These calculated values have been blurred a little, so none is exact.

Note that the approximate DFT-HSE06 Em along [0 0 1] for interstitial vanadium diffusion in orthorhombic disilicon dinitride oxide (Cmc21, +2 charge state, unpaired electrons: 3) is 0.62 eV.
Based on approximate r²SCAN+rVV10, the interface separation energy for Au(001) bonded to BaF2(111) (remark: this method failed a lab check: a work of adhesion's change between two substrates) is estimated at about 0.78 J/m2.
When an yttrium-on-zirconium substitution next to an yttrium-on-zirconium substitution in m-zirconia (remark: the host may rearrange around Y_Zr–Y_Zr(+2); the host may rearrange around Y_Zr(+1)) is treated with approximate PBE0, the Eb (Y_Zr^{+} + Y_Zr^{+} -> (Y_Zr-Y_Zr)^{2+}, energy cost of separating the pair) is about 1.4 eV.
Turning to Ti migration by the vacancy mechanism in SnO2 (P42/mnm, rutile, on Sn's site, paired with a vacancy of Sn, charge -4), the approximate DFT-r2SCAN upper bound on the 3D migration barrier amounts to about 3.48 eV.
Based on approximate DFT-HSE06, the energy of an interstitial in bulk In0.5Ga0.5As relative to the main interface site for the In0.5Ga0.5As/InP(001) heterojunction with an interfacial Cu interstitial (sheet concentration of 1.43×10¹⁴ atoms/cm²) is estimated at about -0.1 eV.
Entry for monolayer WTeS stacked on monolayer MoTeSe (remark: this method failed a lab check: barrier for holes): approximate r²SCAN+rVV10 with HSE06 band edges Ev(bottom layer) - Ev(top layer) = about -0.33 eV.
Entry for N on O's site next to interstitial H in MgO (Fm-3m): approximate DFT-HSE06 metastable (3+/2+) CTL below the CBM = about 6.06 eV.
With the approximate dielectric-dependent hybrid + spin-orbit coupling functional, the Ec(second layer) - Ec(first layer) for a β-Ga1.75Al0.25O3/β-Al0.25In0.25Ga1.5O3 heterostructure (substrate: β-Al0.25Ga1.75O3(010)) works out to -0.5 eV.
For a system consisting of a tellurium-on-arsenic substitution next to a vacancy on the arsenic sublattice in zinc blende aluminum arsenide (remark: Te_As–v_As can rearrange into a lower defect), the approximate DFT-HSE06 Eb (neutral pair from neutral constituents, energy cost of separating the pair) is about 1.5 eV.
For V_C-mediated Al_C diffusion in diamond-cubic carbon (Fd-3m, -2 charge state, unpaired electrons: 1) (remark: The r2SCAN search in the smaller supercell gave a path whose top lies 0.2 eV above this path's highest saddle in that same cell), the 3D migration energy barrier Em at the approximate DFT-HSE06 level of theory is about 7.3 eV.
The entry for strontium in silver at 800 K records the approximate DFT-r2SCAN strongest segregation energy as about -1.2 eV.
The approximate r²SCAN+rVV10 with HSE06 band edges data give the Ev(film) - Ev(substrate) for CdSe(11-20) (P63mc) on an YTaO4(010) (P2/c) substrate as 2.3 eV.
The approximate DFT-r2SCAN number for the work of separation W_sep without relaxation of Os3Pt on amorphous HfO2 (remark: a learned potential made the glass) is about 1.64 J/m2.
The approximate PBE0 data give the (+/0) CTL above the VBM for a lithium-on-gallium substitution next to a lithium-on-gallium substitution in β-gallium oxide (remark: the host may rearrange around Li_Ga–Li_Ga(+1)) as 1.3 eV.
Within the approximate DFT-HSE06 approximation, the Eb (p-type limit, EF = Ev, energy cost of separating the pair) for a boron-on-gallium substitution next to a silicon-on-arsenic substitution in zinc blende gallium arsenide (F-43m) (remark: B_Ga–Si_As(-1) can rearrange into a lower defect) takes the value 0.1 eV.
When a film of PrH2(111) (Fm-3m) on Ti2AlC(0001) (P63/mmc) is treated with approximate r²SCAN+rVV10, the work of separation per unit area is 2.6 J/m2.
Method: approximate r²SCAN+rVV10; property: work of separation per unit area; structure: a film of TaN(10-10) (P-6m2) on InSe(0001) (P63/mmc) (remark: this method failed a lab check: work of separation); value: about 0.1 J/m2.
The metastable (0/−) CTL above the VBM that approximate DFT-r2SCAN assigns to a magnesium-on-scandium substitution next to a silicon-on-scandium substitution in cubic scandium oxide (Ia-3) is 4.06 eV.
